Surrogate-model predictions

- Ti2C(111) grown on α-W(110): ML-estimated r2SCAN+rVV10 ideal work of separation (W_sep) 5.9 J/m²
- Y4C5(010) grown on HfSe3(001): ML-estimated r2SCAN+rVV10 (remark: this method failed a lab check: work of separation) ideal work of separation (W_sep) 1.86 J/m²
- P63/mmc TaS2(0001) on P63mc ZnO(0001)A: ML-estimated r2SCAN+rVV10 (remark: this method failed a lab check: work of separation) ideal work of separation (W_sep) 1.26 J/m²
- Pm-3m TiRe(110) on Fm-3m PmPo(100): ML-estimated r2SCAN+rVV10 ideal work of separation (W_sep) 2.54 J/m²
- P6222 TaGe2(10-10) on Pm-3m TmAu(110): ML-estimated r2SCAN+rVV10 ideal work of separation (W_sep) 2.83 J/m²
- ZrGeO4(112) grown on PbTe(110): ML-estimated r2SCAN+rVV10 ideal work of separation (W_sep) 0.76 J/m²
- RuO2(110) grown on BaAgP(10-10): ML-estimated r2SCAN+rVV10 (remark: this method failed a lab check: work of separation) ideal work of separation (W_sep) 1.21 J/m²
- TiAl3(101) grown on AlN(11-20): ML-estimated r2SCAN+rVV10 (remark: this method failed a lab check: work of separation) ideal work of separation (W_sep) 2.55 J/m²
- BaMg2P2(0001) grown on ZnTe(111)A: ML-estimated r2SCAN+rVV10 ideal work of separation (W_sep) 0.93 J/m²
- Ag2SeO4(001) grown on PbSe(100): ML-estimated r2SCAN+rVV10 ideal work of separation (W_sep) 0.69 J/m²
- HfSi(001) grown on Pd3Te2(110): ML-estimated r2SCAN+rVV10 ideal work of separation (W_sep) 2.95 J/m²
- KDyS2(10-14) grown on Sr2Nb2O7(010): ML-estimated r2SCAN+rVV10 ideal work of separation (W_sep) 0.82 J/m²
- Mo2N(101) grown on V8N(100): ML-estimated r2SCAN+rVV10 ideal work of separation (W_sep) 5.56 J/m²
- Al(111) bonded to LiAlO2(100) (γ-LiAlO2 type): ML-estimated r2SCAN+rVV10 (remark: this method failed a lab check: a work of adhesion's change between two substrates) separation work 0.41 J/m²
- I4/mmm NbPd3(001) on I4/mmm TaNi2(112): ML-estimated r2SCAN+rVV10 ideal work of separation (W_sep) 4.64 J/m²
- Ba2TiSi2O8(110) grown on CaSnF6(01-12): ML-estimated r2SCAN+rVV10 ideal work of separation (W_sep) 0.89 J/m²